# A fitted model's guesses (not first-principles results)

When Mg and Si on each other's sites in Mg3Si2 (P4/mbm) (charge: 0) is calculated with ML-r2SCAN meta-GGA, the formation energy of a pair of neighbouring anti-site defects is 1.58 eV.